crystal & symmetry & functional & remark & result \\
\hline
amorphous SiO2/HfO2 with an oxide layer of 50% Al and 50% Sc & - & ML-r²SCAN & a learned potential made the glass; this method failed a lab check; the HfO2 is largely crystalline & threshold voltage shift -0.02 V \\
Ni2Zr3S6 (nickel zirconium sulfide) & #157 & ML-r2SCAN+rVV10 & - & formation energy from the elements -1.5 eV per atom \\